# Machine-learning estimates (not first-principles results)

crystal; symmetry; functional; ρ_0 × λ [×10⁻¹⁶ Ω m²]
Sr3SnBi3P2S; No. 99; ML-r²SCAN+rVV10; 28.7
MgPd5Te2 (magnesium palladium telluride); No. 139; ML-r2SCAN; 18.1
K2YPaTe4 (potassium yttrium protactinium telluride); No. 10; ML-r²SCAN+rVV10; 101
SrBe2MnN4 (strontium beryllium manganese nitride); No. 31; ML-r2SCAN; 143
Y5Sc5Ir2Pd5Ru3; No. 12; ML-r2SCAN; 22.4
Sc-Co-Ga compound Sc4CoGa; No. 11; ML-r2SCAN; 39.7
RhPt2B (rhodium platinum boride); No. 74; ML-r2SCAN; 9.6
Zr-Nb-Sn compound ZrNbSn; No. 139; ML-r2SCAN; 18.5
Ga-V-Fe compound Ga3VFe8; No. 1; ML-r2SCAN; 17.6
LaYSc2Cr4C6; No. 8; ML-r2SCAN; 33.1
La-Pt-Zn compound LaPt2Zn4; No. 139; ML-r2SCAN; 15.2
Ba-Rh-Zn compound BaRh2Zn2; No. 129; ML-r2SCAN; 23.9
Ca2In3Si2 (calcium indium silicide); No. 12; ML-r2SCAN; 18.5
Sc-Zn-Cu-Pd compound Sc3ZnCuPd3; No. 166; ML-r2SCAN; 13.0
Mn-Co-Ir compound Mn2CoIr; No. 123; ML-r2SCAN; 11.7
Al2Zn2Si5Ag2; No. 139; ML-r2SCAN; 23.5